None of the values below was calculated or measured; each is a machine-learned estimate of what the named method would yield. Some random noise has been added.

The estimated hybrid DFT (HSE06) functional places the vacancy-dopant cluster binding energy (amount by which the neutral cluster lies below all its isolated neutral parts) for a vacancy with four N on neighbouring lattice sites in germanium (Ge) at about 7.2 eV.
For the film-substrate work of separation (including relaxation, with the impurity remaining on the surface where it is more stable) for Cu (111) on WSi₂ (001) with Cl at a dose of 3.6e14 cm^-2 where the two meet (remark: this method has passed no lab check, and failed one on pairs that react), the estimated r2SCAN+rVV10 value is about 1.0 J/m².
The table lists the estimated DFT (r2SCAN) dopant segregation energy for one Pd atom in an interstitial position placed at the Sn-on-Si (110) interface (remark: an idealized interface) as -1.5 eV.
Q: What is the estimated DFT (r2SCAN) interfacial segregation energy for the In/Ge (111) interface with Be on a host lattice site (remark: an idealized interface)? A: about 0.14 eV.
Note on Nb at an interstitial site at the boundary between Ge (111) and a film of Ru₂P (remark: an idealized interface): segregation energy per atom (most stable interface position minus a position inside the semiconductor) with estimated DFT (r2SCAN) is -3.75 eV.
For W (110) in contact with ZrN (001) across an interface containing 0.67 ML of F (remark: this method has passed no lab check, and failed one on pairs that react), we find the estimated r2SCAN+rVV10 relaxed separation energy per unit area to be about 1.16 J/m².
For an overlayer of Co (0001) on CeO₂ (111) with B impurities at 7.9e14 cm⁻² at the buried interface (remark: not checked against measurements), we find the estimated DFT (r2SCAN) work of separation after relaxation to be about 2.42 J/m².
The bulk-to-interface transfer energy (dopant energy at the best interface site minus that in the semiconductor) for Ge on the Si sublattice at the boundary between Si (100) and a film of RhSi (remark: an idealized interface), according to estimated DFT (r2SCAN), is -0.4 eV.
Question: For the Ni-Sc pair (Ni_Ge–Sc_i) in zinc-blende Si0.5Ge0.5 (alloy with ordered site occupancy), what is the E_bind (energy cost of separating the pair) for neutral defects in estimated hybrid DFT (HSE06)? Answer: 2.4 eV.
We report the estimated DFT (r2SCAN) dopant segregation energy for Hf at an interstitial site at the boundary between Si (100) and a film of YB₂ (remark: an idealized interface) as -2.1 eV.
Next is a complex of a vacancy on the S sublattice and the Zr interstitial ($\mathrm{V_{S}}$–$\mathrm{Zr_{i}}$) in 2H-WS$_2$ (P6$_3$/mmc, hexagonal), where estimated hybrid DFT (HSE06) puts the E$_{bind}$ (neutral defects, isolated defects minus complex) at 2.5 eV.
Applied to Pt (111) bonded to Pt-terminated PtCoO₂ (0001) with an amount of H equivalent to 3/4 ML in between (remark: this method has passed no lab check, and failed one on pairs that react), estimated r2SCAN+rVV10 gives the relaxed work of separation (impurity left on the energetically preferred surface) as 2.5 J/m².
With the estimated hybrid DFT (HSE06) functional, the association energy (neutral defects, positive means attraction) for the nickel–gold complex (Ni$_{i}$–Au$_{B}$) in hexagonal boron nitride works out to 5.5 eV.
Question: For Pt at an interstitial site neighboring an O vacancy in bixbyite indium oxide (Ia-3, cubic), what is the E_bind for neutral defects (energy cost of separating the pair) in estimated hybrid DFT (HSE06)? Answer: 2.67 eV.
If estimated DFT (r2SCAN) is used for a layer of TiN (001) on a substrate of rutile-structured TiO₂ (100) with B at a coverage of 0.40 ML sandwiched between them (remark: not checked against measurements), the resulting relaxed separation energy per unit area is 0.5 J/m².
Q: What is the estimated hybrid DFT (HSE06) E_b for neutral pair from neutral constituents (energy released on pairing) for a Si substitutional on As complexed with Nb in an interstitial position (Si_As–Nb_i) in zinc blende boron arsenide? A: about 2.3 eV.
In estimated r2SCAN+rVV10, the relaxed work of separation associated with HfC (110) coated with Al (001), with B impurities at 4.4e14 cm⁻² at the boundary (remark: this method has passed no lab check, and failed one on pairs that react) is 2.8 J/m².
[estimated hybrid DFT (HSE06)] The Eb (neutral pair from neutral constituents, energy released on pairing) for the Hf_i-Mo_i complex in θ-Al2O3 (C2/m, #12) is 1.6 eV.
